orthorhombic TcBTeO8 (011) (#20), from the bulk band edges
functional: ML-r2SCAN+rVV10
ionisation energy: 8.96 eV

tetragonal SrKSF (110) (#129), from the bulk band edges
functional: ML-r2SCAN
ionisation energy: 4.28 eV

Y2SiO5 (P21/c), (100) surface, from the bulk band edges
functional: ML-HSE06
ionisation energy: 6.91 eV

SrHg3S4 (P-43m), (100) surface, from the bulk band edges
functional: ML-r2SCAN+rVV10
ionisation energy: 5.70 eV

tetragonal Ba3(BO3)P (001) (#122), from the bulk band edges
functional: ML-r2SCAN
ionisation energy: 2.85 eV

triclinic Mg7Ga3TeP6N17 (311) (#1), from the bulk band edges
functional: ML-HSE06
ionisation energy: 5.84 eV

monoclinic K4Ge(As2S6)2 (11-1) (#15), from the bulk band edges
functional: ML-r2SCAN+rVV10
ionisation energy: 5.29 eV

triclinic MnCrSiF9 (1-10) (#1), from the bulk band edges
functional: ML-r2SCAN+U
ionisation energy: 7.29 eV

monoclinic Na3ScIn2S6 (101) (#12), from the bulk band edges
functional: ML-r2SCAN
ionisation energy: 5.64 eV

rhombohedral manganese metagermanate (MnGeO3) (#148), (0001)-oriented surface, from the bulk band edges
functional: ML-r2SCAN
ionisation energy: 4.39 eV

tetragonal sodium hexafluorostannate (Na2SnF6) (#136), (101)-oriented surface, from the bulk band edges
functional: ML-r2SCAN
ionisation energy: 9.30 eV

monoclinic AgAlMo2O8 (11-3) (#15), from the bulk band edges
functional: ML-HSE06
ionisation energy: 8.09 eV

tetragonal ordered SnTe0.2S0.8 (100) (#79), from the bulk band edges
functional: ML-r2SCAN+rVV10
ionisation energy: 4.38 eV

PtSe (P42/mmc), (102) surface, from the bulk band edges
functional: ML-r2SCAN
ionisation energy: 5.66 eV

BaBi2O6 (Pmma), (013) surface, from the bulk band edges
functional: ML-HSE06
ionisation energy: 7.65 eV

CuInO3 (C2/m), (001) surface, from the bulk band edges
functional: ML-r2SCAN
ionisation energy: 6.79 eV

LaAuSe2 (Pbcm), (110) surface, from the bulk band edges
functional: ML-HSE06
ionisation energy: 5.52 eV

BaMg2SiTe4 (I222), (001) surface, from the bulk band edges
functional: ML-HSE06
ionisation energy: 5.04 eV

trigonal Ca3Ga3SbSi2O14 (10-10) (#150), from the bulk band edges
functional: ML-HSE06
ionisation energy: 8.98 eV

SrSnS2 (P21/c), (010) surface, from the bulk band edges
functional: ML-r2SCAN+rVV10
ionisation energy: 4.02 eV

PrN (Fm-3m), (210) surface, from the bulk band edges
functional: ML-r2SCAN
remark: 4f levels left out
ionisation energy: 2.87 eV

tetragonal YCuOSe (101) (#129), from the bulk band edges
functional: ML-r2SCAN
ionisation energy: 4.08 eV

tetragonal CsIn(NH2)4 (001) (#85), from the bulk band edges
functional: ML-r2SCAN+rVV10
ionisation energy: 4.49 eV

triclinic C16H19ClO2S (-113) (#2), from the bulk band edges
functional: ML-r2SCAN
ionisation energy: 5.52 eV

CaY2Ag2O5 (Immm), (101) surface, from the bulk band edges
functional: ML-r2SCAN
ionisation energy: 4.26 eV

monoclinic Li2NiO3 (20-1) (#12), from the bulk band edges
functional: ML-HSE06
ionisation energy: 6.69 eV

FeAsS (P21/c), (001) surface, from the bulk band edges
functional: ML-r2SCAN
ionisation energy: 5.28 eV

monoclinic Cu2TiO3 (001) (#8), from the bulk band edges
functional: ML-r2SCAN+U
ionisation energy: 5.16 eV

tetragonal Cu6Al2SnS8 (110) (#115), from the bulk band edges
functional: ML-HSE06
ionisation energy: 5.78 eV

orthorhombic Na2Ta2WS6 (010) (#36), from the bulk band edges
functional: ML-HSE06
ionisation energy: 2.35 eV

tetragonal molybdenum dioxide (MoO2) (#130), (001)-oriented surface, from the bulk band edges
functional: ML-r2SCAN+U
ionisation energy: 5.16 eV

monoclinic ordered Hg0.5Cd0.5S (010) (#8), from the bulk band edges
functional: ML-HSE06
ionisation energy: 6.38 eV